Within ML-DFT (r2SCAN), the amorphous SiO2/HfO2 interface modified by an oxide layer of 75 at.% Nd and 25 at.% La on a cation basis (remark: a learned potential made the glass; this method failed a lab check; the HfO2 is largely crystalline) is found to have a threshold shift of -0.597 V.